Estimates for ideal, clean interfaces

crystal	functional	remark	work of separation [J m-2]
rhombohedral PdCoO$_2$(0001)/hexagonal CuS(0001) stack	ML-r²SCAN+rVV10	-	2.91
P4/mmm MnPt(110) on Fd-3m ZrW2(110)	ML-r²SCAN+rVV10	-	4.44
bcc W(100)/tetragonal Nb$_3$B$_2$(100) stack	ML-r²SCAN+rVV10	-	6.56
hexagonal Hf$_2$S(0001)/hexagonal Tm(0001) stack	ML-r²SCAN+rVV10	-	3.39
cubic LaTe(100)/orthorhombic CrB(010) stack	ML-r²SCAN+rVV10	-	2.25
Fd-3m LuRh2(100) on Fd-3m Bi2Ir2O7(100)	ML-r²SCAN+rVV10	-	4.54
cubic CoAl(110)/cubic Laves phase PrPt$_2$(111) stack	ML-r²SCAN+rVV10	-	3.11
α-Pt$_2$Si(100)/cubic HoTe(100) stack	ML-r²SCAN+rVV10	-	2.02
rhombohedral BaTiO$_3$(11-20)/L-Mg$_2$NF(101) stack	ML-r²SCAN+rVV10	-	1.09
cubic DyH$_2$(110)/TiO$_2$(110) [P4$_2$/mnm] stack	ML-r²SCAN+rVV10	this method failed a lab check: work of separation	1.88
P42/mnm TaO2(110) on I4/mmm Pt2Si(112)	ML-r²SCAN+rVV10	-	1.53
fcc Al(100)/cubic DyH$_2$(110) stack	ML-r²SCAN+rVV10	-	1.28
Fm-3m TbTe(100) on Pnnm In4Se3(010)	ML-r²SCAN+rVV10	this method failed a lab check: work of separation	0.41
Cmcm NiB(010) on Pmmn Ag3Sn(001)	ML-r²SCAN+rVV10	-	2.12
tetragonal PaAs$_2$(001)/tetragonal LaCuOSe(102) stack	ML-r²SCAN+rVV10	this method failed a lab check: work of separation	1.41
orthorhombic Zr$_3$AlN(021)/hcp Tl(10-10) stack	ML-r²SCAN+rVV10	-	2.03
P42/mnm MoO2(100) on C2/m TaSb2(10-1)	ML-r²SCAN+rVV10	-	0.56
Pb(001)–Al-terminated aluminium diboride-structured AlB$_2$(0001) interface	ML-r²SCAN+rVV10	this method has passed no lab check, and failed one on pairs that react	1.02
hexagonal Ru(10-10)/cubic BaF$_2$(110) stack	ML-r²SCAN+rVV10	this method failed a lab check: work of separation	1.03
hexagonal AlB$_2$(10-11)/tetragonal KrF$_2$(101) stack	ML-r²SCAN+rVV10	this method failed a lab check: work of separation	4.61
P63/mmc MnSb(10-10) on Pnma Ca2SiO4(100)	ML-r²SCAN+rVV10	this method failed a lab check: work of separation	0.46
cubic TiW(100) [bcc (100)]/wurtzite CuI(11-20) stack	ML-r²SCAN+rVV10	this method failed a lab check: work of separation	1.83
Pnma Fe3C(010) on P63/mmc Hf2S(0001)	ML-r²SCAN+rVV10	-	3.86
P4/mmm CuAu(110) on I4/mmm HfH2(101)	ML-r²SCAN+rVV10	-	2.52
R-3 CaPtF6(01-12) on Fm-3m ZrO2(110)	ML-r²SCAN+rVV10	-	0.8
Fd-3m MgIn2S4(100) on Pm-3m TlBr(100)	ML-r²SCAN+rVV10	-	0.36
Fm-3m KF(100) on Cmc21 Rb2Se3(010)	ML-r²SCAN+rVV10	-	0.26
Fm-3m NbN(100) on P6/mmm ThNi2(10-10)	ML-r²SCAN+rVV10	-	2.9
cubic CdS(110)/tetragonal Na$_2$HgO$_2$(001) stack	ML-r²SCAN+rVV10	-	0.31
rock-salt InTe(100)/tetragonal TiH$_2$(101) stack	ML-r²SCAN+rVV10	-	0.92
hexagonal C(0001)/rhombohedral MgPSe$_3$(0001) stack	ML-r²SCAN+rVV10	this method failed a lab check: work of separation	0.3
orthorhombic Pd$_3$B(010)/cubic Rb$_2$S(111) stack	ML-r²SCAN+rVV10	this method failed a lab check: work of separation	1.05